* non-crystalline 82TiO<sub>2</sub>·18ZrO<sub>2</sub>: ML-r2SCAN+rVV10 (remark: a learned potential made the glass) mass density ρ<sub>m</sub> 4.3 g/cm³
* ScUS<sub>4</sub> (C2/m), V<sub>U</sub><sup>×</sup> center, U-rich chemical potentials: ML-r2SCAN+rVV10 ΔE<sub>f</sub> 8.1 eV
* YC<sub>2</sub> on a Si (111) substrate: ML-r2SCAN with HSE06 band edges (remark: this method failed a lab check) Φ<sub>Bn</sub> 0.4 eV
* Co<sub>2</sub>MgF<sub>6</sub> (P4<sub>2</sub>/mnm): ML-HSE06 hybrid DFT ion-clamped dielectric constant 2.2
* (01-12) Ba<sub>5</sub>Rh<sub>2</sub>O<sub>10</sub> surface (R3), from the bulk band edges: ML-HSE06 hybrid DFT VBM depth below vacuum 4.0 eV
* TaPd<sub>3</sub> on an AlAs (110) substrate: ML-r2SCAN meta-GGA specific interfacial energy 0.6 J/m²
* Y<sub>4</sub>AlGa<sub>3</sub>Ge<sub>4</sub> (Cmcm): ML-r2SCAN+rVV10 shear modulus G 50 GPa
* F-43m TiPtSn(110) on Cmc21 K2S3(100): ML-r2SCAN+rVV10 (remark: this method failed a lab check) separation work 1.8 J/m²
* Ni<sub>7</sub>Rh<sub>3</sub> (Pmmn): ML-r2SCAN meta-GGA Drude plasma frequency 4.9 eV
* ordered BeTe<sub>0.75</sub>Se<sub>0.25</sub> (P2<sub>1</sub>): ML-r2SCAN+rVV10 effective mass of a hole (m*<sub>h</sub>) 0.5 m0
* Ca<sub>5</sub>Al<sub>2</sub>GeP<sub>4</sub>S<sub>6</sub>O<sub>14</sub> (R-3): ML-r2SCAN meta-GGA CBM effective mass 2.0 m0
* MgZrBr6 (R3): ML-r2SCAN+U bulk elastic modulus 11 GPa
* (130) Er<sub>3</sub>Ag<sub>2</sub>Ge<sub>3</sub> surface (Cmcm): an ML model of the study of adsorption in HSE06 (starting from r2SCAN's structures) OH adsorption energy (HSE06) -2.0 eV
* Zn2SiO4 (Pnma), (011) surface, from the bulk band edges: ML-HSE06 hybrid DFT VBM depth below vacuum 8.5 eV
* (11-20) YPd<sub>2</sub>Ag<sub>3</sub> surface (P6/mmm): ML-r2SCAN meta-GGA specific surface energy 1.2 J/m²
* KMoO(P2O7) (P21/c): ML-HSE06 hybrid DFT estimated bandgap energy 3.3 eV
* Na2BaTi2Sn4O14 (Ima2): ML-r2SCAN meta-GGA estimated bandgap energy 3.1 eV
* Ti (10-10)/NiGe (101) stack: ML-r2SCAN+rVV10 (remark: this method failed a lab check) separation work 4.4 J/m²
* (111) ordered Sn<sub>0.5</sub>Si<sub>0.5</sub>F<sub>3</sub> surface (Fm-3m): ML-r2SCAN meta-GGA VBM depth below vacuum 7.7 eV
* non-crystalline Ga<sub>7</sub>Sb<sub>23</sub>Te<sub>70</sub>: an ML model of a learned potential ρ<sub>mass</sub> 5.9 g/cm³
* Pnma CaZrO3(010) on F-43m BeTe(100): ML-r2SCAN+rVV10 (remark: this method failed a lab check) separation work 1.8 J/m²
* (10-12) ScGa<sub>3</sub>In<sub>2</sub> surface (P-3m1): ML-r2SCAN meta-GGA specific surface energy 0.6 J/m²
* non-crystalline Ge<sub>35</sub>Sb<sub>17</sub>Te<sub>48</sub>: ML-r2SCAN+rVV10 (remark: a learned potential made the glass) energy of formation ΔE<sub>f</sub> 0.1 eV per atom
* Cu<sub>2</sub>PdZn (Pmma): ML-r2SCAN meta-GGA formation energy per atom -0.2 eV per atom